| Formula | Space group | Method | Predicted band gap [eV] |
|---|---|---|---|
| Ba8Ni5C12 | C2/m | ML-r2SCAN | 0.00 |
| Np2O3Br4 | #2 | ML-r²SCAN+rVV10 | 0.69 |
| CsAmCl3 (cesium americium chloride) | #127 | ML-r²SCAN+rVV10 | 0.71 |
| LiHf4Se8 | Pm | ML-r²SCAN+rVV10 | 0.00 |